# Output of a DFT surrogate for known or invented materials (not calculations)

Task: estimate the ML-r2SCAN+rVV10 result for amorphous 75ZrO2–25SiO2 (mol%) (remark: a learned potential made the glass).
Answer: E 118 GPa

Q: What does ML-r2SCAN+rVV10 give for a-Si57S43 (remark: a learned potential made the glass)?
A: The E is 39.7 GPa.

Task: estimate the ML-r2SCAN+rVV10 result for amorphous As69Lu21Sn10 oxide (remark: a learned potential made the glass).
Answer: E 61 GPa

Task: estimate the ML-r2SCAN+rVV10 result for amorphous S20Ta14Te66 (remark: a learned potential made the glass).
Answer: E 22.4 GPa

Task: estimate the ML-r2SCAN+rVV10 result for a-Ge24Ag13Te38Se25 (remark: a learned potential made the glass).
Answer: E 26.4 GPa

Task: estimate the ML-r2SCAN+rVV10 result for amorphous 33.1La2O3–20.8Al2O3–33.8ZrO2–12.3SiO2 (mol%) (remark: a learned potential made the glass).
Answer: E 98 GPa

Task: estimate the ML-r2SCAN+rVV10 result for amorphous 81SiO2–9.5Na2O–9.5Al2O3 (mol%) (remark: a learned potential made the glass).
Answer: E 64 GPa

Q: What does ML-r²SCAN give for Co82Zr8B10 metallic glass (remark: a learned potential made the glass; the modulus is about 15% above a fully relaxed glass's)?
A: The E is 152 GPa.

Task: estimate the ML-r2SCAN+rVV10 result for amorphous Si49Al25B14Ca12 oxynitride with 29% N (remark: a learned potential made the glass).
Answer: E 108 GPa

Q: What does ML-r2SCAN+rVV10 give for a-Ge33Sb39Te28 (remark: a learned potential made the glass)?
A: The E is 33.5 GPa.

Q: What does ML-r2SCAN+rVV10 give for amorphous In9Se62Te29 (remark: a learned potential made the glass)?
A: The E is 18.3 GPa.

Task: estimate the ML-r2SCAN+rVV10 result for amorphous 98ZrO2–2PbO (mol%) (remark: a learned potential made the glass).
Answer: E 138 GPa

Q: What does ML-r2SCAN+rVV10 give for amorphous Al38Si35B27 oxide (remark: a learned potential made the glass)?
A: The E is 69 GPa.

Q: What does ML-r2SCAN+rVV10 give for amorphous Al80B20 oxynitride with 31% N (remark: a learned potential made the glass)?
A: The E is 167 GPa.

Q: What does ML-r2SCAN+rVV10 give for amorphous 31.6Nb2O5–44.7SiO2–23.7HfO2 (mol%) (remark: a learned potential made the glass)?
A: The E is 70 GPa.

Task: estimate the ML-r2SCAN+rVV10 result for amorphous 81.5SnO2–12.7HfO2–4.2Ga2O3–1.6In2O3 (mol%) (remark: a learned potential made the glass).
Answer: E 131 GPa

Task: estimate the ML-r2SCAN+rVV10 result for a-Al0.69Si0.25B0.06O0.935N0.46 (remark: a learned potential made the glass).
Answer: E 167 GPa

Task: estimate the ML-r2SCAN+rVV10 result for amorphous 96ZnO–4SnO2 (mol%) (remark: a learned potential made the glass).
Answer: E 90 GPa

Task: estimate the ML-r2SCAN+rVV10 result for amorphous 50.3ZrO2–42.8TiO2–7Ta2O5 (mol%) (remark: a learned potential made the glass).
Answer: E 126 GPa

Task: estimate the ML-r2SCAN+rVV10 result for amorphous 82.4SiO2–15.3Al2O3–2.4P2O5 (mol%) (remark: a learned potential made the glass).
Answer: E 74 GPa

Q: What does ML-r2SCAN+rVV10 give for a-Al0.52Si0.44Y0.04O0.688N0.688 (remark: a learned potential made the glass)?
A: The E is 181 GPa.

Q: What does ML-r2SCAN+rVV10 give for amorphous Mg44K33Fe15In8 oxide (remark: a learned potential made the glass)?
A: The E is 62 GPa.

Task: estimate the ML-r²SCAN result for Co73B21Sn6 metallic glass (remark: a learned potential made the glass; the modulus is about 15% above a fully relaxed glass's).
Answer: E 162 GPa

Task: estimate the ML-r2SCAN+rVV10 result for amorphous Sn47Ga46Zn7 oxide (remark: a learned potential made the glass).
Answer: E 128 GPa

Task: estimate the ML-r²SCAN result for amorphous Zn82Ca11Zr7 (remark: a learned potential made the glass; the modulus is about 15% above a fully relaxed glass's).
Answer: E 64 GPa

Q: What does ML-r2SCAN+rVV10 give for a-Ta0.63Al0.37O1.855N0.183 (remark: a learned potential made the glass)?
A: The E is 114 GPa.

Task: estimate the ML-r2SCAN+rVV10 result for a-Sb44Ge23S33 (remark: a learned potential made the glass).
Answer: E 31.4 GPa

Q: What does ML-r²SCAN give for Co78Cu8Hf14 metallic glass (remark: a learned potential made the glass; the modulus is about 15% above a fully relaxed glass's)?
A: The E is 145 GPa.

Task: estimate the ML-r2SCAN+rVV10 result for amorphous 85.1SiO2–14.9La2O3 (mol%) (remark: a learned potential made the glass).
Answer: E 67 GPa

Q: What does ML-r2SCAN+rVV10 give for amorphous 65.9TiO2–13.6P2O5–20.5MgO (mol%) (remark: a learned potential made the glass)?
A: The E is 95 GPa.

Task: estimate the ML-r2SCAN+rVV10 result for amorphous 30.3Al2O3–48.5ZnO–21.2In2O3 (mol%) (remark: a learned potential made the glass).
Answer: E 112 GPa

Task: estimate the ML-r2SCAN+rVV10 result for a-Hf0.63La0.2Ga0.17O0.726N0.726 (remark: a learned potential made the glass).
Answer: E 128 GPa